These calculated values have been blurred a little, so none is exact.

We report the approximate r2SCAN binding energy of the solute-vacancy pair (positive when bound) for Vac_Ir-mediated Ga_Ir diffusion in Ir as 0.07 eV.
Next is Al incorporated on the Si sublattice neighboring C incorporated on the Si sublattice (Al_Si–C_Si) in quartz (SiO2) (P3_221) (remark: some electrons of C_Si(-2) may be the host's own; the host may rearrange around C_Si(-2)), where approximate HSE06 puts the E_bind for Fermi energy at the conduction band edge (energy cost of separating the pair) at 0.28 eV.
Approximate HSE06 metastable (1+/2+) double donor level above the valence band for Cl incorporated on the O sublattice neighboring an O vacancy defect (Cl_O–Vac_O) in ZnO: 0.95 eV.
System: the Mo Σ9(114) GB with interstitial O (site 1), interstitial C (site 2) and substitutional C (small-volume site); functional: approximate LDA (VASP, on a learned potential's structure); segregation energy per defect: about -2.15 eV.
For a system consisting of Hf on Ge's site next to a vacancy of Ge in α-quartz GeO2 (P3121) (remark: the host may rearrange around Hf_Ge–v_Ge(+1)), the approximate HSE06 (0/1+) donor level below the conduction band is 4.96 eV.
Approximate r2SCAN | Mo_i migration in rutile TiO2 (net charge +6) (remark: r2SCAN's barrier changed by +0.97 eV from the smaller supercell to the larger, so it may not be converged in the cell's size) | activation barrier for 3D migration (upper bound) | 1.4 eV
The max. ETS over solute jumps obtained with approximate r2SCAN for B migration by the vacancy mechanism in SiC (F-43m, 3C, on C's site, paired with a vacancy of C, charge +1) is about 4.96 eV.
The approximate r2SCAN (VASP, on a learned potential's structure, cutoff ev: 450, mesh ang: 32) result for the segregation energy per defect of a Σ9(221) grain boundary in Cu with O in hole 1 is about -1.3 eV.
The short answer is that the approximate r2SCAN with HSE06 band edges electron Schottky barrier for a MoSi2 contact on GaAs(110) (remark: this method failed a lab check: a barrier's change between two contacts on one III–V crystal; this method failed a lab check: a barrier's change between two nitrides or other such compounds on Si or Ge) is about 0.0 eV.
According to approximate r2SCAN (VASP, relaxed), the dopant segregation energy referenced to the bulk for B_Si in the film at the a-Ti0.50Si0.50/Si interface (sample 17, site 8, neighbors: 7 Ti, 3 Si) equals -0.9 eV.
We report the approximate r2SCAN+rVV10 work of separation per unit area for Zr3GeO8(101) on hexagonal MoTe2(0001) as 0.3 J/m2.
Approximate r2SCAN predicts the E_bind for (S_N–N_i)⁰ from S_N¹⁺ + N_i¹⁻ (energy cost of separating the pair) for S on N's site next to interstitial N in wurtzite AlN (P63mc) to be about 0.85 eV.
Property: metastable (2-/1-) double acceptor level below the conduction band; system: C incorporated on the O sublattice (C_O) in m-HfO2; approximate HSE06 value: about 3.58 eV.
